Surrogate-model predictions

At the surrogate r2SCAN+rVV10 level, Pm-3m ScRh3 (110) covered by Fm-3m PtSn2 (110) shows an ideal work of separation of 3.03 J/m^2.
At the surrogate r2SCAN+rVV10 level, the Pd-terminated delafossite-type PdCoO2 (0001)/Zn (0001) interface (remark: this method has passed no lab check, and failed one on pairs that react) shows an ideal work of separation of 3.73 J/m^2.
At the surrogate r2SCAN+rVV10 level, P-3m1 Pr2O2S (0001) covered by R-3m RbTbSe2 (11-20) shows an ideal work of separation of 0.69 J/m^2.
At the surrogate r2SCAN+rVV10 level, Pm-3m HoHg (111) covered by Fm-3m Rh (111) shows an ideal work of separation of 3.84 J/m^2.
At the surrogate r2SCAN+rVV10 level, Fm-3m LaMg3(100) on R3m Sb2TeSe2(0001) (remark: this method failed a lab check: work of separation) shows an ideal work of separation of 1.72 J/m^2.
At the surrogate r2SCAN+rVV10 level, P4/mbm Hf3Si2 (100) covered by P6/mmm NbAu2 (10-10) shows an ideal work of separation of 4.81 J/m^2.
At the surrogate r2SCAN+rVV10 level, P6_3/mmc Ta2GaC (0001) covered by Pnma Ir2Si (001) shows an ideal work of separation of 5.53 J/m^2.
At the surrogate r2SCAN+rVV10 level, Ce(001) on B-ended NbB2(0001) (aluminium diboride structure) (remark: this method has passed no lab check, and failed one on pairs that react) shows an ideal work of separation of 4.51 J/m^2.